Surrogate-model predictions

* HoMg(110) grown on AlGaN$_{2}$(010) [wurtzite (10-10)]: ML-predicted r2SCAN+rVV10 (remark: this method failed a lab check: work of separation) interfacial work of separation 2.77 J/m²